Surrogate-model predictions

Q: What does surrogate r²SCAN+rVV10 give for MgTiO$_3$(01$\bar{1}$2) [R$\bar{3}$] deposited on RbAgO(110) [I4/mmm]?
A: The work per unit area to separate the interface into two free surfaces is 0.6 J m⁻².

Q: What does surrogate r²SCAN+rVV10 give for I4/mmm Ba2ZrS4(001) on Cmcm CsCuO(100)?
A: The work per unit area to separate the interface into two free surfaces is 0.6 J m⁻².

Q: What does surrogate r²SCAN+rVV10 give for P6/mmm ZrB2(0001) on Cmcm BaPd(010)?
A: The work per unit area to separate the interface into two free surfaces is 1.9 J m⁻².

Task: estimate the surrogate r²SCAN+rVV10 result for Im-3m Cs(111) on Cmcm SrSn(010).
Answer: work per unit area to separate the interface into two free surfaces 0.2 J m⁻²